Compound	Space group	Method	Imaginary part of the dielectric function at 633 nm
Ga₅Ni	P2₁/m, #11	ML-r2SCAN	38.6
Ga₂P₂Sr	I4/mmm, #139	ML-r2SCAN	3.7